Rough figures, taken from calculations and perturbed at random.

If you need the VBO (film relative to the substrate) for cubic Gd2Ti2O7(110) grown on cubic PbS(110) (remark: 4f levels left out), approximate r2SCAN+rVV10 with HSE06 band edges gives about -4.25 eV.
The short answer is that the approximate HSE highest saddle-point energy for solute jumps for V_{Sn}-mediated Ga_{Sn} diffusion in rutile SnO2 (#136, net charge -5) (remark: r2SCAN's barrier changed by -0.32 eV from the smaller supercell to the larger, so it may not be converged in the cell's size; The guest and the vacancy have formal charges of one sign, so they may repel, and be kept together only by the definition) is about 1.7 eV.
Based on approximate HSE06 + spin-orbit coupling, the change in n-type Schottky barrier height for C in a void of the film (site 3, with 1 Ti and 4 Ge as neighbours) at a contact of amorphous Ti0.50(Si,Ge)0.50 on Si0.5Ge0.5, sample 16 is estimated at 0.09 eV.
For Sc in Ru at 600 K, the GB segregation free energy expected from approximate r²SCAN is about -0.7 eV.
Approximate PBE0 puts the transition level ε(1+/0) measured from the VBM for Y_{Hf}–Y_{Hf} in ordered Hf0.5Zr0.5O2 (#7, an ordered alloy) (remark: the host may rearrange around Y_Hf–Y_Hf(+1)) at about 0.9 eV.
We consider the InOBr/ZnPS3 vdW heterojunction, for which the approximate r2SCAN+rVV10 with HSE06 band edges CBO (top layer relative to the bottom layer) is about -1.2 eV.
The approximate r2SCAN+rVV10 result for the work of interfacial separation of R-3 ZnSnF6(11-20) on R3c LiTaO3(11-20) is 1.61 J/m².
Using approximate r²SCAN, we find that the migration barrier in the (0 0 1) plane for potassium hopping between interstitial positions in 4H-SiC (#186, singly positive) (remark: r2SCAN's barrier changed by -0.42 eV from the smaller supercell to the larger, so it may not be converged in the cell's size; At the highest saddle the closed shell isn't the lowest electronic state) is about 2.35 eV.
Method: approximate HSE; property: transition level ε(1−/2−) measured from the VBM; structure: a Hf_{Al} center in sapphire (Al2O3) (remark: some electrons of Hf_Al(-2) may be the host's own); value: 8.12 eV.
As for P-6m2 NbN(10-10) on P-43m Cu3NbSe4(100) (remark: this method failed a lab check: a barrier's change between two metals on one substrate), the Schottky barrier to the conduction band with approximate r2SCAN+rVV10 with HSE06 band edges comes out at 1.97 eV.
